Calculated results with some random noise added

[approximate HSE06] monoclinic HfO2 (space group P21/c), nitrogen in place of one oxygen atom beside calcium replacing a hafnium atom (remark: the host may rearrange around N_O(+3)): complex binding energy, Ca_Hf(-2) + N_O(+3) → Ca_Hf–N_O(+1) = 2.37 eV
[approximate HSE06] wurtzite AlN (space group P63mc), nearest-neighbour pair of the Ca_Al substitutional defect and the Be_Al substitutional defect: binding energy (attraction positive) for Be_Al(0) + Ca_Al(0) → Be_Al–Ca_Al(0) = 0.76 eV
[approximate r2SCAN] WS2 (space group P63/mmc), As migration by the interstitial mechanism, bulk 2H, charge -1 (remark: In r2SCAN a form with the displaced host atom further from the guest, or the host further rearranged, lies up to 0.3 eV below the lowest compact form): migration barrier (within the (0 0 1) plane) = 0.66 eV
[approximate HSE06] 2H-WSe2 (space group P63/mmc), tantalum replacing a tungsten atom paired with a vacancy on the selenium site: binding energy (positive if they attract) (Fermi level at mid-gap) = 0.19 eV